Ibam Ba2ZnAs2(010) on Pbca PdS2(001) | ML-r2SCAN+rVV10 with HSE06 band edges | band offset VBM(Ba2ZnAs2) − VBM(PdS2) 0.5 eV
Br2Cl4RuTl2 [Cm, No. 8] | ML-HSE06 hybrid DFT | predicted band gap 1.4 eV
La4Pd5Rh2 [P2/m, No. 10] | ML-r2SCAN meta-GGA | shear modulus 26 GPa
Pbam Ru5Si3(010) deposited on F-43m AlSb(110) | ML-r2SCAN+rVV10 with HSE06 band edges (remark: this method failed a lab check) | ΦBn 0.9 eV
tungsten-silicon-nitrogen-hydrogen glass (20 at.% W, 32 at.% Si, 17 at.% N and 31 at.% H, 2.413 g/cc) | ML-r2SCAN meta-GGA (remark: a learned potential made the glass) | static dielectric constant 12
BiCoLi4O6 [C2, No. 5] | ML-r2SCAN+U | bulk elastic modulus 103 GPa
I4/mmm Rb2HgO2(110) with a R-3m Sr3P2O8(0001) overlayer, coincidence cell 2 | ML-r2SCAN+rVV10 with HSE06 band edges | band offset VBM(Sr3P2O8) − VBM(Rb2HgO2) -1.0 eV
Si32.3Y3.3Sr1.1O48.8N14.6 glass | an ML model of a learned potential | mass density 2.8 g cm⁻³
N3PSn [P21, No. 4] | ML-r2SCAN meta-GGA | static relative permittivity 11
arsenic-sulfur glass (49 at.% As and 51 at.% S) | ML-r2SCAN+rVV10 (remark: a learned potential made the glass) | mass density 3.3 g cm⁻³
Ba6Mg11Zn22Zr12 [Cmmm, No. 65], neutral v(Ba) center, μ_Ba at the Ba-rich limit | ML-r2SCAN meta-GGA | energy of formation 1.8 eV
CoAl(110)–Ti-ended tetragonal perovskite-structured PbTiO3(100) interface | ML-r2SCAN+rVV10 with HSE06 band edges | ΦBn 0.6 eV
CaO3Sb [P21/c, No. 14] | ML-HSE06 hybrid DFT | static relative permittivity 27
Ti5Sn3 on ZnTe(001) | ML-r2SCAN meta-GGA | interfacial energy 0.4 J m⁻²
F-43m GaN(110) on P63/mmc Ru(0001) | ML-r2SCAN+rVV10 (remark: this method failed a lab check) | ideal work of separation 3.0 J m⁻²
CdK4N2 [R-3m, No. 166] | ML-r2SCAN and r2SCAN+rVV10 | static relative permittivity 8